Estimates, from a fitted model

For each compound: ML-estimated electron affinity χ [electron-volts]; ML-estimated heat conductivity [W/(m K)]; ML-estimated Debye temperature [K]
Co2S3, 4.63, 7.7, 454
GaSnH5Cl3O2, 2.86, 1.06, 194
CH5As2SnBr3, 3.58, 0.97, 150
CdH3C2SN3F2, 2.85, 1.13, 226
CsF0.97I0.03, -0.74, 0.74, 170
RbAg2Sb, 2.46, 0.86, 137
CdAg2SnSe4, 4.98, 0.80, 167
Fm-3m CsRb2P, 0.70, 0.60, 134